# ML estimates (not calculations)

With ML-r2SCAN with HSE06's shift, we obtain for non-crystalline La0.6Al0.35Hf0.05O1.53 (remark: a learned potential made the glass; this method failed a lab check) an estimated optical band gap (Tauc) of 5.44 eV.
Calculations on non-crystalline Se0.66As0.28P0.06 with ML-r2SCAN with HSE06's shift (remark: a learned potential made the glass; this method failed a lab check) yield an estimated optical band gap (Tauc) of 1.56 eV.
Calculations on amorphous S67Ta24Sr9 oxide with ML-r2SCAN with HSE06's shift (remark: a learned potential made the glass; this method failed a lab check) yield an estimated optical band gap (Tauc) of 4.93 eV.
Calculations on amorphous Al47Y33S20 oxynitride with 11% N with ML-r2SCAN with HSE06's shift (remark: a learned potential made the glass; this method failed a lab check) yield an estimated optical band gap (Tauc) of 5.20 eV.
With ML-r2SCAN with HSE06's shift, we obtain for non-crystalline Se0.7As0.24Sb0.06 (remark: a learned potential made the glass; this method failed a lab check) an estimated optical band gap (Tauc) of 1.46 eV.
With ML-r2SCAN with HSE06's shift, we obtain for non-crystalline Hf0.73Y0.15La0.12O1.86 (remark: a learned potential made the glass; this method failed a lab check) an estimated optical band gap (Tauc) of 5.52 eV.
Calculations on amorphous Sr47Al37Ti16 oxide with ML-r2SCAN with HSE06's shift (remark: a learned potential made the glass; this method failed a lab check) yield an estimated optical band gap (Tauc) of 4.91 eV.
Calculations on non-crystalline Ge0.59In0.24Al0.17 with ML-r2SCAN with HSE06's shift (remark: a learned potential made the glass; this method failed a lab check) yield an estimated optical band gap (Tauc) of 0.72 eV.
With ML-r2SCAN with HSE06's shift, we obtain for non-crystalline Sb0.38Se0.35Te0.27 (remark: a learned potential made the glass; this method failed a lab check) an estimated optical band gap (Tauc) of 1.00 eV.
With ML-r2SCAN with HSE06's shift, we obtain for non-crystalline SiHfOx (Si:Hf = 89:11) (remark: a learned potential made the glass; this method failed a lab check) an estimated optical band gap (Tauc) of 6.68 eV.
Calculations on non-crystalline Zr0.59La0.41O1.79 with ML-r2SCAN with HSE06's shift (remark: a learned potential made the glass; this method failed a lab check) yield an estimated optical band gap (Tauc) of 5.20 eV.
With ML-r2SCAN with HSE06's shift, we obtain for non-crystalline silicon aluminum boron titanium oxynitride (Si0.43Al0.4B0.11Ti0.06O1.357N0.259) (remark: a learned potential made the glass; this method failed a lab check) an estimated optical band gap (Tauc) of 4.24 eV.
With ML-r2SCAN with HSE06's shift, we obtain for non-crystalline Ta0.49Si0.34Pb0.17O2.08 (remark: a learned potential made the glass; this method failed a lab check) an estimated optical band gap (Tauc) of 4.70 eV.
Calculations on non-crystalline Hf0.9Sr0.1Ox with ML-r2SCAN with HSE06's shift (remark: a learned potential made the glass; this method failed a lab check) yield an estimated optical band gap (Tauc) of 5.52 eV.
With ML-r2SCAN with HSE06's shift, we obtain for non-crystalline Y0.52Ta0.34La0.09Al0.05O1.84 (remark: a learned potential made the glass; this method failed a lab check) an estimated optical band gap (Tauc) of 5.09 eV.
Calculations on non-crystalline Te0.93Hf0.05P0.02 with ML-r2SCAN with HSE06's shift (remark: a learned potential made the glass; this method failed a lab check) yield an estimated optical band gap (Tauc) of 0.53 eV.
With ML-r2SCAN with HSE06's shift, we obtain for amorphous Ta73Si14Al13 oxide (remark: a learned potential made the glass; this method failed a lab check) an estimated optical band gap (Tauc) of 4.81 eV.
With ML-r2SCAN with HSE06's shift, we obtain for amorphous Ni29Si28Mg24Nb19 oxide (remark: a learned potential made the glass; this method failed a lab check) an estimated optical band gap (Tauc) of 4.51 eV.
With ML-r2SCAN with HSE06's shift, we obtain for non-crystalline Zn0.42Ti0.23W0.22Sn0.13O1.8 (remark: a learned potential made the glass; this method failed a lab check) an estimated optical band gap (Tauc) of 3.95 eV.
With ML-r2SCAN with HSE06's shift, we obtain for non-crystalline La0.45W0.33Hf0.22O2.1 (remark: a learned potential made the glass; this method failed a lab check) an estimated optical band gap (Tauc) of 4.45 eV.
With ML-r2SCAN with HSE06's shift, we obtain for non-crystalline Si0.49Al0.43B0.08O1.75 (remark: a learned potential made the glass; this method failed a lab check) an estimated optical band gap (Tauc) of 6.48 eV.
With ML-r2SCAN with HSE06's shift, we obtain for amorphous Ga40Ta40Se20 oxide (remark: a learned potential made the glass; this method failed a lab check) an estimated optical band gap (Tauc) of 4.69 eV.
Calculations on non-crystalline Bi0.67Ge0.2Zn0.13O1.53 with ML-r2SCAN with HSE06's shift (remark: a learned potential made the glass; this method failed a lab check) yield an estimated optical band gap (Tauc) of 3.35 eV.
Calculations on non-crystalline S0.55Te0.31Sn0.14 with ML-r2SCAN with HSE06's shift (remark: a learned potential made the glass; this method failed a lab check) yield an estimated optical band gap (Tauc) of 0.87 eV.
With ML-r2SCAN with HSE06's shift, we obtain for non-crystalline tellurium aluminum oxynitride (Te0.79Al0.21O0.776N0.746) (remark: a learned potential made the glass; this method failed a lab check) an estimated optical band gap (Tauc) of 2.62 eV.
With ML-r2SCAN with HSE06's shift, we obtain for non-crystalline titanium-silicon (30 at.% Ti and 70 at.% Si) (remark: a learned potential made the glass; this method failed a lab check) an estimated optical band gap (Tauc) of 2.34 eV.
Calculations on non-crystalline Si0.78Al0.14Zn0.08Ox with ML-r2SCAN with HSE06's shift (remark: a learned potential made the glass; this method failed a lab check) yield an estimated optical band gap (Tauc) of 6.00 eV.
Calculations on non-crystalline Si0.39Zr0.33Ta0.28O2.14 with ML-r2SCAN with HSE06's shift (remark: a learned potential made the glass; this method failed a lab check) yield an estimated optical band gap (Tauc) of 5.15 eV.
Calculations on non-crystalline Ti0.7Al0.21Zr0.09O1.9 with ML-r2SCAN with HSE06's shift (remark: a learned potential made the glass; this method failed a lab check) yield an estimated optical band gap (Tauc) of 4.10 eV.
Calculations on non-crystalline Se0.32Mg0.29As0.2Bi0.19 with ML-r2SCAN with HSE06's shift (remark: a learned potential made the glass; this method failed a lab check) yield an estimated optical band gap (Tauc) of 1.47 eV.
With ML-r2SCAN with HSE06's shift, we obtain for amorphous Y43Mg39Si18 oxide (remark: a learned potential made the glass; this method failed a lab check) an estimated optical band gap (Tauc) of 5.48 eV.
Calculations on non-crystalline SiGeZrOx (Si:Ge:Zr = 64:21:15) with ML-r2SCAN with HSE06's shift (remark: a learned potential made the glass; this method failed a lab check) yield an estimated optical band gap (Tauc) of 6.05 eV.